Estimates, from a fitted model

Columns: ML-estimated highest phonon frequency [cm-1]; ML-estimated bulk modulus [GPa]; ML-estimated room-temperature thermal conductivity [W/(m K)]
Mg2As1.95P0.05O7: 1046 108 5.1
CaHfF6: 629 44.6 4.52
CuH4Ca2(ClO2)2: 2853 45.2 2.36
CoNi2Sn2O2: 482 126 12.3
CuHgO2: 631 71 4.35
R32 LaAl3(BS3)4: 928 50.0 1.72
Tl3AsO3: 653 25.5 0.77
NaNbGe3O9: 988 63 2.17
Y3Sc0.4La0.6O6: 644 149 3.44
Rb4Tb3Pt2I21: 178 11.1 0.416
Ti2Si: 426 141 30.7
NbNi3O4: 678 168 8.0
Li2Mn3CoTe8: 268 38.1 2.57
Sr2ZnS2O6F6: 1181 51 1.10
Cs2NaY0.96Cr0.04Cl6: 285 20.7 0.80
BaGd0.07Y0.93Mn2O5: 635 124 3.00